A fitted model's guesses for real and hypothetical materials (not simulated directly):

Ti3Cu4Si4Ag4Pd [#216] by ML-DFT (r2SCAN) → R at λ = 633 nm 51.1 %
Hf3O2Cu3 [P-62m] by ML-DFT (r2SCAN) → R at λ = 633 nm 50.0 %
Ba3Ca5Ni2Ag8 [#12] by ML-DFT (r2SCAN) → R at λ = 633 nm 58.9 %
Ti4SnC2Se [#187] by ML-DFT (r2SCAN) → R at λ = 633 nm 49.4 %
TbPtIr [#25] by ML-DFT (r2SCAN) → R at λ = 633 nm 59.4 %
Na2TcPb [#57] by ML-DFT (r2SCAN) → R at λ = 633 nm 48.7 %
Ra2AlO4 [#11] by ML-r2SCAN+rVV10 → R at λ = 633 nm 10.6 %
Sc4Zn3Pt [#166] by ML-DFT (r2SCAN) → R at λ = 633 nm 49.3 %
Ca3ZnAl3Ge2 [P-62m] by ML-DFT (r2SCAN) → R at λ = 633 nm 59.3 %
Ni2ZnGa [#123] by ML-DFT (r2SCAN) → R at λ = 633 nm 53.8 %
Na2Ni4CuGa3 [#115] by ML-DFT (r2SCAN) → R at λ = 633 nm 62.7 %
ScRh4Zn3 [R-3m] by ML-DFT (r2SCAN) → R at λ = 633 nm 50.7 %